Machine-learning estimates, not calculations

When Ni(001) bonded to Mo2C(110) is calculated with ML-estimated r²SCAN+rVV10 (remark: this method has passed no lab check, and failed one on pairs that react), the interfacial work of separation is 4.23 J/m^2. When Cmcm CrB(010) grown on P4/nmm SrHCl(001) is calculated with ML-estimated r²SCAN+rVV10 (remark: this method failed a lab check: work of separation), the interfacial work of separation is 0.79 J/m^2. We ran ML-estimated r²SCAN+rVV10 on Fd-3m YRh2(100) on Pnma IrSi(011) and found that its interfacial work of separation is 3.89 J/m^2. When I-42d CaGeN2(110) grown on R-3m KHoS2(0001) is calculated with ML-estimated r²SCAN+rVV10, the interfacial work of separation is 0.56 J/m^2. When Fm-3m TaN(100) grown on Pnma Nb2C(100) is calculated with ML-estimated r²SCAN+rVV10, the interfacial work of separation is 3.79 J/m^2. When Fm-3m Pd(110) grown on P4_2/mnm RuO2(100) is calculated with ML-estimated r²SCAN+rVV10, the interfacial work of separation is 1.99 J/m^2. When Pm-3m ThTe(111) grown on P-3m1 BaMg2Sb2(0001) is calculated with ML-estimated r²SCAN+rVV10 (remark: this method failed a lab check: work of separation), the interfacial work of separation is 1.19 J/m^2. We ran ML-estimated r²SCAN+rVV10 on Pm-3m CuAu3(111) on P4mm BaTiO3(110) (remark: this method failed a lab check: work of separation) and found that its interfacial work of separation is 0.83 J/m^2. We ran ML-estimated r²SCAN+rVV10 on Ag(111) bonded to ReO3(110) (remark: this method has passed no lab check, and failed one on pairs that react) and found that its interfacial work of separation is 0.67 J/m^2. When I-4 ZnGa2Se4(001) on F-43m GaP(100) is calculated with ML-estimated r²SCAN+rVV10, the interfacial work of separation is 1.59 J/m^2. When Pa-3 PdAs2(110) on P42/mnm GeO2(100) is calculated with ML-estimated r²SCAN+rVV10 (remark: this method failed a lab check: work of separation), the interfacial work of separation is 0.55 J/m^2. When TiN(001) bonded to N-terminated MoN(11−20) is calculated with ML-estimated r²SCAN+rVV10 (remark: this method has passed no lab check, and failed one on pairs that react), the interfacial work of separation is 1.65 J/m^2. We ran ML-estimated r²SCAN+rVV10 on Pm-3m PrB6(111) grown on P-6m2 WC(10-11) and found that its interfacial work of separation is 3.1 J/m^2. We ran ML-estimated r²SCAN+rVV10 on P6/mmm AlB2(10-11) on P63mc CdS(0001)B (remark: this method failed a lab check: work of separation) and found that its interfacial work of separation is 1.19 J/m^2. We ran ML-estimated r²SCAN+rVV10 on Pm-3m AuZn(100) on P4/nmm PrOBr(001) (remark: this method failed a lab check: work of separation) and found that its interfacial work of separation is 0.35 J/m^2. When C2/c SnNb2O6(100) grown on R-3 MnTiO3(01-12) is calculated with ML-estimated r²SCAN+rVV10, the interfacial work of separation is 0.7 J/m^2. When R-3m RbDyS2(10-11) grown on R-3m RbSmSe2(10-14) is calculated with ML-estimated r²SCAN+rVV10, the interfacial work of separation is 0.44 J/m^2. We ran ML-estimated r²SCAN+rVV10 on Ni(001) bonded to KTaO3(110) (remark: this method failed a lab check: a work of adhesion's change between two substrates) and found that its interfacial work of separation is 1.31 J/m^2. We ran ML-estimated r²SCAN+rVV10 on P4_2/mnm TaO2(110) grown on C2/m NbSb2(10-1) and found that its interfacial work of separation is 0.93 J/m^2. When Pm-3m ZrRu(100) grown on I4_1/a CaZnF4(001) is calculated with ML-estimated r²SCAN+rVV10 (remark: this method failed a lab check: work of separation), the interfacial work of separation is 2.48 J/m^2. When Pnma Sb2Se3(100) grown on F-43m SiGe(110) is calculated with ML-estimated r²SCAN+rVV10, the interfacial work of separation is 0.97 J/m^2. We ran ML-estimated r²SCAN+rVV10 on Pm-3m CoGa(110) grown on Fm-3m Rb2S(111) (remark: this method failed a lab check: work of separation) and found that its interfacial work of separation is 0.39 J/m^2. We ran ML-estimated r²SCAN+rVV10 on P-3m1 ZrTe2(0001) grown on I4/mmm ZrH2(101) and found that its interfacial work of separation is 0.8 J/m^2. We ran ML-estimated r²SCAN+rVV10 on I4/m Nb5Se4(110) grown on P6/mmm SrPd5(10-10) and found that its interfacial work of separation is 2.24 J/m^2. We ran ML-estimated r²SCAN+rVV10 on P6_222 CrSi2(10-10) grown on Fm-3m BaS(100) and found that its interfacial work of separation is 1.04 J/m^2. We ran ML-estimated r²SCAN+rVV10 on Cmcm ZrSi2(010) grown on I4/mcm Hf2Si(101) and found that its interfacial work of separation is 3.61 J/m^2. We ran ML-estimated r²SCAN+rVV10 on Pm-3m NdCd(111) grown on Fm-3m BaO(100) (remark: this method failed a lab check: work of separation) and found that its interfacial work of separation is 1.04 J/m^2. We ran ML-estimated r²SCAN+rVV10 on Fm-3m AcH2(111) on P63/mcm Zr5Si3(0001) and found that its interfacial work of separation is 1.9 J/m^2. When R-3m RbLuSe2(0001) grown on P-3m1 CaMg2N2(0001) is calculated with ML-estimated r²SCAN+rVV10, the interfacial work of separation is 0.19 J/m^2. We ran ML-estimated r²SCAN+rVV10 on Pnma TiB(001) grown on Pnnm CuSe2(101) and found that its interfacial work of separation is 3.9 J/m^2. We ran ML-estimated r²SCAN+rVV10 on F-43m NbRuSb(100) grown on P-4m2 AlInAs2(001) [zincblende (100)] and found that its interfacial work of separation is 2.11 J/m^2. When P-43m Cu3NbSe4(100) on P4/nmm LaSF(101) is calculated with ML-estimated r²SCAN+rVV10, the interfacial work of separation is 0.93 J/m^2.